According to ML-DFT (r2SCAN), CaNi₃CuB (P6/mmm, hexagonal) has a width of hyperbolic range of 0.000 eV.
According to ML-DFT (r2SCAN), Zr₂PdGa₂ (C2/m, monoclinic) has a width of hyperbolic range of 0.000 eV.